Q: What does ML-r2SCAN+rVV10 give for Sr<sub>3</sub>LaAu<sub>2</sub> (space group C2/m)?
A: The formation energy is -0.53 eV per atom.

Task: estimate the ML-DFT-r2SCAN result for GaY<sub>7</sub>Ge<sub>2</sub>Se<sub>6</sub> (space group R-3m).
Answer: formation energy -1.78 eV per atom

Task: estimate the ML-DFT-r2SCAN result for FeMn<sub>2</sub>Hf<sub>3</sub> (space group P4/mmm).
Answer: phonon-limited resistivity at 300 K 30.7 μΩ cm

Task: estimate the ML-DFT-r2SCAN result for amorphous Sc54Si46 oxynitride with 32% N (remark: a learned potential made the glass).
Answer: predicted gap with tail states 3.13 eV

Task: estimate the ML-DFT-r2SCAN result for the (131) surface of V5N2 (space group C2/c).
Answer: work function 3.91 eV

Q: What does ML-r2SCAN+rVV10 give for SrO<sub>5</sub>(10-2) (space group P2/m)?
A: The surface energy is 0.33 J/m².

Q: What does ML-DFT-HSE06 give for CaFePO<sub>4</sub>F<sub>2</sub> (space group Cc)?
A: The electronic permittivity is 3.04.

Task: estimate the ML-DFT-r2SCAN result for the (101) surface of LiCo2B2 (space group I4/mmm).
Answer: surface energy 2.11 J/m²

Q: What does ML-r2SCAN+rVV10 with HSE06 band edges give for rhombohedral MgPdF<sub>6</sub>(21-3-2) contacted by cubic TaC(100), lattice match 2 (remark: this method failed a lab check)?
A: The electron barrier is 0.75 eV.

Task: estimate the ML-DFT-r2SCAN result for Zn<sub>3</sub>Cu<sub>6</sub>SiNi<sub>2</sub>Pt<sub>4</sub> (space group C2/m).
Answer: formation energy -0.30 eV per atom

Task: estimate the ML-RPBE result for Sc<sub>6</sub>Ge<sub>2</sub>AsSe<sub>3</sub>(001) (space group C2/m).
Answer: adsorption energy of CO by RPBE -0.72 eV

Task: estimate the ML-r2SCAN+rVV10 result for Sr<sub>2</sub>Rb<sub>7</sub>Cs<sub>2</sub>H<sub>13</sub> (space group I4/mmm).
Answer: bulk modulus 15.7 GPa